Estimates, from a fitted model

# ML-estimated highest phonon frequency [cm⁻¹]; ML-estimated Debye temperature θ_D [kelvin]
Sn2GeBi2Se6 | 197 184
KSeSiN | 1168 259
K2FeP2Li6O8 | 980 468
GaAs0.69P0.31 | 351 368
La2Mn0.8Ca0.2NiO6Pb0.1 | 658 403
Ba2CaWS6 | 475 238
CrB8O15 | 1691 553
CsS2Cl (P21/c) | 494 138
Cs3Eu3Si2Cl17 | 416 159
Fe2GeS4 | 421 335
Mn4V2O9 | 839 453
Ca0.3Ba1.7ZnP2 | 302 261
C0.92N0.08 | 1818 955
Ge2H2O3 | 2121 281
RbScI4 | 220 115
Rb3SnI3Br2 | 140 117
PrCdGe2 | 207 266
Ga2PdSe4 | 293 214
KAgSn2 | 193 175
La6Ce2As9N23 | 976 403
GaSe0.85O0.15 | 482 218
YCo3Bi4O12 | 668 325
LiBrF4 | 609 218
C2P3F | 1463 233